Neural-network predictions:

1. Li2PdSnSe4 in I4/mcm, (100) surface: ML-r²SCAN ionization energy 5.71 eV
2. Li4BaMg2Ge2N6(110) slab in Cmc2_1: ML-r²SCAN ionization energy 3.00 eV
3. SrCrO4 in I41/amd, (103) surface: ML-r²SCAN ionization energy 7.23 eV
4. AlTlSi10N6O6(11-26) slab in R3c: ML-r²SCAN ionization energy 5.23 eV
5. RbSn2Br5(001) slab in I4/mcm: ML-r2SCAN+rVV10 ionization energy 5.56 eV
6. KBa4ScIn4O12(110) slab in Cmmm: ML-r²SCAN ionization energy 4.15 eV
7. boron subarsenide (B6As), (10-11) face: ML-r2SCAN+rVV10 ionization energy 6.04 eV
8. PbMnO4(100) slab in I4_1/amd: ML-r²SCAN ionization energy 6.99 eV